Formula	Symmetry	Case	Method	Result
CrGa2S4	I4mm	temperature: 300 K	ML-r2SCAN meta-GGA	isotopically pure lattice thermal conductivity 6.7 W/(m K)
Mg2GeO4	C2/m	-	ML-r2SCAN meta-GGA	mean lattice thermal conductivity with one isotope of each element at 300 K by the Boltzmann equation in r2SCAN 13.4 W/(m K)